# ML estimates (not calculations)

[ML-RPBE] Sr3Ru2O7 (space group I4/mmm), (211) surface: adsorption energy of CH3 by RPBE = 0.40 eV
[an ML model of the study of adsorption in HSE06+D4 (starting from r2SCAN's structures)] tetragonal Ga8RuZr2 (space group P4/mmm), (201) surface: adsorption energy of OH by HSE06+D4 = -1.01 eV